Rough figures, taken from calculations and perturbed at random.

In approximate r²SCAN+rVV10 with HSE06 band edges, the Ev(MoS2) - Ev(Mo0.5W0.5Te2) associated with a vertical MoxW1−xTe2 (x = 0.5)/MoS2 heterostructure of monolayers (remark: this method failed a lab check: barrier for holes) is -1.3 eV.
Applied to an As-on-N substitution in wurtzite GaN (P63mc), approximate DFT (r2SCAN) gives the (1+/0) defect level above the top of the valence band as -0.1 eV.
This section concerns a R-3 NiTiO3(10-11)/I-42m Zr3GeO8(001) stack, whose Ev(NiTiO3) - Ev(Zr3GeO8) in approximate r²SCAN+rVV10 with HSE06 band edges is about 1.19 eV.
Evaluating the segregation free energy at grain boundaries (ΔF_seg) for La in Mo at 900 K with approximate DFT (r2SCAN) gives -2.19 eV.
[approximate r²SCAN (VASP, unrelaxed, k points: 4)] The change in electron Schottky barrier height for substitutional Ga on Ge site 4 of plane 4, with 2 Ge and 2 Si nearest neighbors, in sample 1 of an amorphous Ti0.50(Si,Ge)0.50 contact to Si0.5Ge0.5 is about 0.8 eV.
Next is Hf diffusing interstitially in bixbyite Y2O3 (Ia-3, doubly positive), where approximate DFT (r2SCAN) puts the Em (3D) at 2.5 eV.
Question: For I-4 Zr3Te(110) on P63/mmc Zr(0001), what is the work of separation in approximate r²SCAN+rVV10? Answer: 4.36 J/m2.
With the approximate r²SCAN+rVV10 functional, the work of separation for I4/mmm Pt2Si(112) on R3c BiFeO3(11-20) (remark: this method failed a lab check: work of separation) works out to 1.94 J/m2.
Checked the approximate DFT (r2SCAN) 3D migration energy Em (upper bound) for Ru diffusing interstitially in zircon-type ZrSiO4 (I41/amd, singly positive, unpaired electrons: 1) (remark: If the spin changes on the way, to 3 unpaired electrons, the barrier in r2SCAN could be as low as 1.00 eV; If the spin changes on the way, to 3 unpaired electrons, the barrier in HSE06 could be as low as 1.02 eV) and got 3.8 eV.
Evaluating the highest solute-jump saddle-point energy Esp for Pt-vacancy-assisted migration of Pt-site Sn in fcc Pt (Fm-3m) with approximate DFT (r2SCAN) gives 0.43 eV.
Within the approximate r²SCAN+rVV10 approximation, the unrelaxed W_sep for monolayer BiOCl supported on Ag(110) takes the value 0.50 J/m2.
According to approximate r²SCAN (Ansatz, on VASP's structure), the E_seg (bulk → site) for Ga substituting for Si on the film side of the interface between Si and amorphous Ti0.50Si0.50 (sample 3, site 1, coordinated by 4 Ti and 3 Si) equals about -1.0 eV.
If you need the (1+/0) defect level above the top of the valence band for a La monovacancy neighboring a F-on-O substitution in rhombohedral LaAlO3 (R-3c), approximate PBE0 gives about 0.4 eV.
In this work, the pair binding energy (> 0 is attractive) for N_O^{0} + Y_La^{0} -> (N_O–Y_La)^{0} for an Y-on-La substitution neighboring a N-on-O substitution in hexagonal La2O3 (P-3m1) at the approximate DFT (r2SCAN) level is about 0.28 eV.
The approximate r²SCAN (VASP, relaxed, spin orbit: False) E_seg (bulk → site) for the In-doped a-Ti0.50Si0.50/Si contact (sample 8, dopant on Si site 4 in plane 3, with 4 Si neighbors) is about -0.67 eV.
Result for the Ru (11-23) grain boundary (structure 2) with S at interstitial site 2, approximate DFT (r2SCAN) level, grain boundary segregation energy per defect: -2.2 eV.
For interstitial H neighboring a P-on-Si substitution in α-quartz SiO2 (P3221), we find the approximate hybrid DFT (HSE06) pair binding energy (> 0 is attractive) for neutral defects to be about 3.7 eV.
